Rough figures, taken from calculations and perturbed at random

* zircon-type ZrSiO$_{4}$ (I4$_{1}$/amd, no. 141), Br$_{i}$ migration, -1 charge state: approximate r²SCAN (remark: In r2SCAN a form with the displaced host atom further from the guest, or the host further rearranged, lies up to 1.1 eV below the lowest compact form) migration barrier (along [0 0 1]) 0.23 eV
* zinc-blende boron arsenide (F$\bar{4}$3m, no. 216), Al$_{i}$ migration, +3 charge state: approximate r²SCAN migration barrier (in all three dimensions) 1.88 eV
* hexagonal lanthanum oxide (P$\bar{3}$m1, no. 164), diffusion of the Zr$_{La}$-Va$_{La}$ complex, -2 charge state: approximate HSE06 migration barrier (within the (0 0 1) plane) 1.61 eV
* Y2O3 (Ia-3), H migration by the interstitial mechanism, bixbyite, charge +1: approximate HSE06 migration barrier (in all three dimensions) 0.71 eV
* zinc-blende ZnTe (F$\bar{4}$3m, no. 216), diffusion of the Ti$_{Zn}$-Va$_{Zn}$ complex, neutral: approximate HSE06 migration barrier (in all three dimensions) 1.3 eV
* ordered ferroelectric Hf$_{0.5}$Zr$_{0.5}$O$_{2}$ (Pc, no. 7), Pt$_{i}$ migration, +2 charge state: approximate r²SCAN migration barrier (along [1 0 0]) 2.9 eV
* zircon-type hafnium silicate (I4$_{1}$/amd, no. 141), S$_{i}$ migration, +2 charge state: approximate HSE06 migration barrier (along [0 0 1]) 1.62 eV
* zinc-blende aluminum arsenide (F$\bar{4}$3m, no. 216), Ta$_{i}$ migration, neutral, unpaired electrons: 1: approximate r²SCAN (remark: The search reached its limit of time before it had tried every likely hop, so a lower path is likelier than usual; If the spin changes on the way, to 3 unpaired electrons, the barrier in r2SCAN could be as low as 2.01 eV) migration barrier (in all three dimensions) 1.72 eV
* ordered zinc-blende Si$_{0.5}$Ge$_{0.5}$ (F$\bar{4}$3m, no. 216), F$_{i}$ migration, +1 charge state: approximate HSE06 (remark: At the lowest form or the saddle a carrier is only weakly bound, and spreads over much of the supercell) migration barrier (in all three dimensions) 1.2 eV
* Al2O3 (R-3c), F migration by the interstitial mechanism, corundum, charge +1: approximate HSE06 (remark: At the highest saddle the closed shell isn't the lowest electronic state) migration barrier (within the (0 0 1) plane) 3 eV
* Ga2O3 (C2/m), Fe migration by the interstitial mechanism, β-phase, charge +2, unpaired electrons: 4: approximate r²SCAN migration barrier (along [0 1 0]) 0.2 eV
* tetragonal zirconia (P4$_{2}$/nmc, no. 137), H$_{i}$ migration, +1 charge state: approximate r²SCAN migration barrier (in all three dimensions) 0.32 eV
* HfO2 (P21/c), Co migration by the interstitial mechanism, monoclinic, charge 0, unpaired electrons: 1: approximate HSE06 migration barrier (within the (1 0 0) plane) 1.96 eV
* TiO2 (I41/amd), S migration by the vacancy mechanism, anatase, on O's site, paired with a vacancy of O, charge +2: approximate r²SCAN migration barrier (in all three dimensions) 2.08 eV
* ZnS (F-43m), Ni migration by the interstitial mechanism, zinc-blende, charge 0: approximate r²SCAN migration barrier (in all three dimensions) 0.71 eV
* bulk 2H-tungsten diselenide (P6$_{3}$/mmc, no. 194), Cu$_{i}$ migration, +1 charge state: approximate r²SCAN migration barrier (within the (0 0 1) plane) 0.19 eV